Fe(110)/ML GaSe | ML-r²SCAN+rVV10 | unrelaxed interfacial cleavage energy: 1.07 J m⁻²
Ag2ZnIn2S5 (space group Cm) | ML-DFT-r2SCAN (remark: without LO-TO splitting) | highest optical phonon frequency at Γ: 351 cm⁻¹
Ge (space group P63/mmc), (20-21) surface plane | ML-DFT-r2SCAN | work function Φ: 4.69 eV
In0.57Zn0.27Ge0.16O1.445 glass | ML-r²SCAN+rVV10 (remark: a learned potential made the glass) | mass density (ρ): 6.22 g/cc
Cu3SiS4 (space group I-42m) | ML-DFT-r2SCAN | G-modulus: 33.2 GPa
Sr3LaO4 (space group Pmm2) | ML-DFT-r2SCAN | E_form: -2.99 eV atom⁻¹
Fe2ZrSi (space group Fm-3m), Zr vacancy (VZr), in the growth that favours it most | ML-r²SCAN with HSE06 band edges (remark: further charges may be stable) | formation energy with the Fermi level at midgap: 2.00 eV
Ba2MgSnTe6S (space group P-1), (1-22) surface plane | ML-r²SCAN+rVV10 | γ_surf: 0.38 J m⁻²
Sc2Si2O7 (space group Fd-3m) | ML-DFT-r2SCAN | average linear thermal expansion coefficient at 300 K: 7.3 ×10⁻⁶ K⁻¹
Mg2GaGeN (space group P21/m), Ga vacancy (VGa), in the growth that favours it most | ML-r²SCAN+rVV10 with HSE06 band edges (remark: further charges may be stable) | formation energy with the Fermi level at midgap: 1.55 eV
InMoO4(O2) (space group P21/c) | ML-HSE06+D3 | predicted E_gap: 3.41 eV
Ti2PtB3 (space group R-3m), (01-15) surface | ML-DFT-r2SCAN | γ_surf: 2.18 J m⁻²
La2Ti7Ag2O15 (space group C2/c) | ML-r²SCAN+U (remark: without LO-TO splitting) | highest optical phonon frequency at Γ: 740 cm⁻¹
Zn(0001)/ML Bi2Se3 | ML-r²SCAN+rVV10 with HSE06 band edges (remark: this method failed a lab check) | Φ_Bn: -0.78 eV
ScPt3 on H-terminated diamond(001) | ML-r²SCAN with HSE06 band edges (remark: this method failed a lab check) | Φ_Bn: 4.80 eV
Im-3m K(100) on Pm-3m SrTiO3(100) | ML-r²SCAN+rVV10 with HSE06 band edges (remark: this method failed a lab check) | Φ_Bn: 0.10 eV